Machine-learning estimates, not calculations

rhombohedral LaAlO3, Y on Al's site next to a vacancy of O by ML-estimated HSE06 -> binding energy (attraction positive) for Y_Al(0) + v_O(+2) → Y_Al–v_O(+2) 0.46 eV
monoclinic ZrO2, vacancy on the O sublattice next to one Se atom in place of a host O atom by ML-predicted HSE06 -> binding energy for Se_O(0) + v_O(+1) → Se_O–v_O(+1) 0.71 eV
rutile GeO2, C_O-Sr_Ge pair by estimated HSE06 (remark: shallow levels aren't counted) -> position of the +5/+4 level above the VBM 0.31 eV
SiC (F-43m), Sn migration by the vacancy mechanism, 3C, on Si's site, paired with a vacancy of Si, charge -2 by ML-r2SCAN -> diffusion barrier 3.65 eV
sapphire (Al2O3), one Ge atom in place of a host Al atom immediately neighbouring the Ba-on-Al substitution by surrogate HSE06 (remark: shallow levels aren't counted) -> CBM-referenced depth of ε(0/-2) 2.08 eV
bixbyite In2O3, P_In-H_i complex by surrogate HSE06 -> neutral-state association energy 1.13 eV
β-Ga2O3, Fe substituting for Ga next to Sr occupying one Ga site by ML-estimated HSE06 -> complex binding energy, Fe_Ga(0) + Sr_Ga(0) → Fe_Ga–Sr_Ga(0) 0.52 eV
rutile TiO2, B in place of one Ti atom next to a Zr atom occupying a Ti site by ML-HSE06 (remark: shallow levels aren't counted) -> +1/0 level, VBM-referenced 0.45 eV
wurtzite ZnO, complex of the Zn_i defect and the Be_i defect at nearest-neighbour separation by ML-predicted HSE06 -> binding energy (attraction positive) for Be_i(+2) + Zn_i(+2) → Be_i–Zn_i(+4) -1.63 eV
monoclinic HfO2 (P21/c), nearest-neighbor pair of a vacant oxygen site and substitutional lithium on the hafnium sublattice by estimated HSE06 (remark: shallow levels aren't counted) -> +1/-1 charge-state transition energy above the VBM 1.32 eV
zinc-blende AlAs, substitutional Ni on the Al site with one La atom in place of a host Al atom as its nearest neighbour by ML-predicted HSE06 (remark: shallow levels aren't counted) -> thermodynamic charge transition level (0/-1) from the valence band 0.63 eV
ZnTe (F-43m), nearest-neighbor pair of Na at a Zn site and Ga on the Zn site by ML-estimated HSE06 -> binding energy evaluated at the valence band's top 0.4 eV
zinc-blende GaP, Sn_Ga substitutional defect and one F atom in place of a host P atom on neighbouring sites by ML-predicted HSE06 -> binding energy (positive if they attract) (F_P(0) + Sn_Ga(+1) → F_P–Sn_Ga(+1)) 0.89 eV
2H-WSe2, complex of a Ba_W substitution and tin substituting for tungsten by ML-predicted HSE06 (remark: shallow levels aren't counted) -> (+1/0) level measured from the valence band maximum 0.07 eV
hexagonal BN, Li occupying one B site paired with Al substituting for B at nearest-neighbour distance by ML-estimated HSE06 -> stabilization energy of the pair in Al_B(0) + Li_B(+1) → Al_B–Li_B(+1) 1.12 eV
germanium, single F interstitial immediately neighbouring the Au_Ge substitutional defect by estimated HSE06 -> fixed-charge binding energy (q = +1) 0.49 eV